Within ML-r²SCAN+rVV10 with HSE06 band edges, the Cd(0001)/CuAlO2(01−12) (delafossite type) interface is found to have an electron barrier of 1.3 eV. Within ML-r²SCAN+rVV10 with HSE06 band edges, Sc(0001) on MgWO4(−111) (wolframite structure) is found to have an electron barrier of 0.6 eV. Within ML-r²SCAN+rVV10 with HSE06 band edges, the Nb(110)/KBr(110) (rock salt type) interface is found to have an electron barrier of 1.3 eV. the CuAu(101)/Ga2O3(100) (β-gallia structure) interface was studied in ML-r²SCAN+rVV10 with HSE06 band edges, where its electron barrier equals 0.8 eV. Within ML-r²SCAN+rVV10 with HSE06 band edges, the Nb(110)/LiTaO3(10−10) (lithium niobate type) interface is found to have an electron barrier of 0.8 eV. Within ML-r²SCAN+rVV10 with HSE06 band edges, the Nb(110)/Ga2O3(01−12) (corundum structure) interface is found to have an electron barrier of 0.6 eV. Within ML-r²SCAN+rVV10 with HSE06 band edges, the Cu(111)/LaInO3(001) (orthorhombic perovskite type) interface is found to have an electron barrier of 1.6 eV. the Re(0001)/Na2O(110) (antifluorite type) interface was studied in ML-r²SCAN+rVV10 with HSE06 band edges, where its electron barrier equals 0.4 eV. Within ML-r²SCAN+rVV10 with HSE06 band edges, Os(0001) on Sn-ended CaSnO3(010) (orthorhombic perovskite structure) is found to have an electron barrier of 1.5 eV. Within ML-r²SCAN+rVV10 with HSE06 band edges, CuPd(110) on WO3(−101) (monoclinic tungsten trioxide structure) is found to have an electron barrier of 0.1 eV. the Rh(111)/CdF2(110) (fluorite type) interface was studied in ML-r²SCAN+rVV10 with HSE06 band edges, where its electron barrier equals 1.1 eV. Within ML-r²SCAN+rVV10 with HSE06 band edges, the Ir(111)/LiYF4(112) (scheelite type) interface is found to have an electron barrier of 4.9 eV. Within ML-r²SCAN+rVV10 with HSE06 band edges, the NiAl(110)/BN(110) (zinc blende structure) interface is found to have an electron barrier of 2.9 eV. Within ML-r²SCAN+rVV10 with HSE06 band edges, the Ce(001)/PbO(001) (litharge type) interface is found to have an electron barrier of 0.3 eV. Within ML-r²SCAN+rVV10 with HSE06 band edges, the Ni(001)/KTaO3(110) (cubic perovskite type) interface is found to have an electron barrier of -0.2 eV. the K(110)/KCl(001) (rock salt type) interface was studied in ML-r²SCAN+rVV10 with HSE06 band edges, where its electron barrier equals 0.9 eV. the Ru(0001)/Ta3N5(110) (pseudobrookite type) interface was studied in ML-r²SCAN+rVV10 with HSE06 band edges, where its electron barrier equals 0.6 eV. Within ML-r²SCAN+rVV10 with HSE06 band edges, Hf(0001) on MgWO4(−111) (wolframite structure) is found to have an electron barrier of 0.6 eV. the Ta(110)/MgO(110) (rock salt type) interface was studied in ML-r²SCAN+rVV10 with HSE06 band edges, where its electron barrier equals 2.4 eV. Within ML-r²SCAN+rVV10 with HSE06 band edges, the Cu3Au(111)/NaF(001) (rock salt type) interface is found to have an electron barrier of 4.3 eV. Cd(0001) on LaAlO3(10−10) (rhombohedral perovskite structure) was studied in ML-r²SCAN+rVV10 with HSE06 band edges, where its electron barrier equals 1.5 eV. the Au(111)/CaMoO4(112) (scheelite type) interface was studied in ML-r²SCAN+rVV10 with HSE06 band edges, where its electron barrier equals 1.4 eV. Within ML-r²SCAN+rVV10 with HSE06 band edges, the Li(110)/SrHfO3(001) (orthorhombic perovskite type) interface is found to have an electron barrier of 0.9 eV. Within ML-r²SCAN+rVV10 with HSE06 band edges, the Ni(111)/GaPO4(01−12) (berlinite type) interface is found to have an electron barrier of 2.5 eV. the Rh(111)/La-terminated La2SiO5(010) (X1 oxyorthosilicate type) interface was studied in ML-r²SCAN+rVV10 with HSE06 band edges, where its electron barrier equals 2.9 eV. Within ML-r²SCAN+rVV10 with HSE06 band edges, the Ru(0001)/LiYF4(112) (scheelite type) interface is found to have an electron barrier of 4.2 eV. Within ML-r²SCAN+rVV10 with HSE06 band edges, Ta(110) on AlPO4(10−12) (berlinite structure) is found to have an electron barrier of 2.8 eV. Within ML-r²SCAN+rVV10 with HSE06 band edges, the CuAu(101)/LaAlO3(10−14) (rhombohedral perovskite type) interface is found to have an electron barrier of 1.8 eV. Within ML-r²SCAN+rVV10 with HSE06 band edges, the Pd(001)/LaPO4(001) (monazite type) interface is found to have an electron barrier of 3.9 eV. the Co(0001)/B2O3(01−11) (trigonal boria type) interface was studied in ML-r²SCAN+rVV10 with HSE06 band edges, where its electron barrier equals 3.4 eV. the Ag(111)/NaF(001) (rock salt type) interface was studied in ML-r²SCAN+rVV10 with HSE06 band edges, where its electron barrier equals 4.2 eV. Within ML-r²SCAN+rVV10 with HSE06 band edges, the Cu(001)/BaWO4(001) (scheelite type) interface is found to have an electron barrier of 1.9 eV.